Estimates, from a fitted model

# ML-estimated thermal conductivity κ [W/(m K)]; ML-estimated enthalpy of formation [eV/atom]; ML-estimated bulk modulus [GPa]; ML-estimated elastic modulus [GPa]; ML-estimated melting point T_m [kelvins]
ZnC0.2Ge0.8O3 is 2.80 -1.88 110 118 1300
Nb0.63Ti0.37S2 is 4.55 -1.30 54 73 1500
Ta2PdSe5 is 3.27 -0.77 50 49.1 1500
RbYbErOF5 is 1.81 -3.93 65 90 1500
ScNiTe0.4Sb0.6 is 4.44 -0.95 100 140 1700
C6H6LaLi3N6O3 is 1.97 -0.65 20.3 27.6 640
Im-3 DyP12Ru4 is 6.6 -0.67 180 246 1700
Rb0.1Li0.9GaO2 is 8.7 -2.33 88 121 1700
Ga2SiHgSe6 is 0.71 -0.62 41.3 53 1100
Tb2OSe2 is 2.01 -2.78 84 98 1900
CdGa3Ag3Se7 is 0.62 -0.53 50.0 48.4 1100
P21/c KCrBrO3 is 1.42 -1.75 17.6 20.9 660
RbYbTe2 is 1.21 -1.50 31.8 39.8 1400
Nd3Cr3Sb4 is 2.72 -0.76 73 91 1700
Zr2PdS6 is 12.2 -1.31 41.3 61 1400
Sm3TaO7 (#225) is 1.17 -3.67 144 198 2500
Sc0.4Yb1.6Si2O7 is 3.90 -3.50 155 193 2100
PdO0.36S1.64 (#61) is 18.0 -0.33 43.6 57 910
Co0.4Fe0.6SbS is 3.93 -0.40 99 170 1200
Nd3HoHf3O12 is 1.67 -3.84 168 221 2500
SrNa2GeO4 is 2.71 -2.38 69 86 1700
Ca(InTe2)2 is 0.75 -0.78 24.8 33.3 1100
Cs0.98Rb0.02Cl is 0.82 -2.31 18.0 23.6 900
Cu0.68Ag0.24K0.06InTe2 is 1.31 -0.34 36.6 43.3 980
Ta2ZnCr2S9 is 1.81 -1.00 68 87 1400
PdBr4 is 1.69 -0.26 14.6 18.8 420
Au3SnSi7 is 17.3 -0.02 107 113 1000
Cd0.2CsSbZn0.8 is 1.06 -0.46 24.5 37.8 1000
Sr2Mn0.9Co0.1O2Cu1.5Se2 is 1.71 -1.84 68 89 1500
KO8Os0.04W1.96Y is 3.11 -2.68 109 96 1600
Ca0.94Mg0.06CO3 is 2.39 -2.51 74 87 1300
MgSiS0.02N1.98Yb0.02O0.03 is 17.4 -1.42 178 262 2200